indium (In) (I4/mmm), ruthenium dissolved at low concentration / ML-r2SCAN / heat of solution from its element: 1.27 eV
amorphous Ni53La39Y8 oxide / ML-r2SCAN+rVV10 (remark: a learned potential made the glass) / Young's modulus: 85 GPa
C12H24S4 (P2_1) / ML-r2SCAN+rVV10 / shear modulus: 4.86 GPa
Ca2Ag4Al5 (Immm) / ML-r2SCAN / estimated band gap: 0.00 eV
PrNiGa2(100) slab (Cmmm) / ML-r2SCAN / adsorption energy of F by r2SCAN: -2.29 eV
K0.5Na0.5TaO3/calcium titanate heterostructure, strained to LaScO3 (001) / an ML model of a dielectric-dependent hybrid + spin-orbit coupling (remark: this method failed a lab check) / hole barrier from the first layer into the second: -0.16 eV
amorphous SiO2/HfO2 with an oxide layer of 75% Ce and 25% Gd / ML-r2SCAN (remark: a learned potential made the glass; this method failed a lab check; the HfO2 is largely crystalline) / threshold shift: -0.478 V
Nb2MoC2 (P4/mbm) / ML-r2SCAN / shear modulus: 173 GPa
P6_3/mmc terbium(10-10)/Pnnm OsAs2(101) interface / ML-r2SCAN+rVV10 (remark: this method failed a lab check) / work of separation: 3.64 J/m²
C34H28CaTa2O8V2 (C2) / ML-r2SCAN+rVV10 / bulk modulus: 14.3 GPa
KNaSe (Pnma) / ML-HSE06 / estimated band gap: 3.11 eV
ZrAlCN (P3m1) / ML-r2SCAN / hole mass: 0.65 m_e
Rb2YSb4S12Br (P-31c) / ML-HSE06 / estimated band gap: 2.41 eV
ScGaSn (Cmcm) / ML-r2SCAN / shear modulus: 41.9 GPa
Tc5RuP (R32) / ML-r2SCAN / formation energy: -0.15 eV/atom
gold(001) deposited on Ti-terminated pentatitanium trisilicide (0001) (Mn5Si3 type) / ML-r2SCAN+rVV10 (remark: this method failed a lab check) / work of separation: 3.50 J/m²